Estimates from a network trained on simulations for real and hypothetical materials:

ML-r2SCAN shifted to the HSE06 gap run on orthorhombic Sr2GeS3F2 (Pnma) finished: estimated blueshift of the absorption onset from the bandgap = 0.181 eV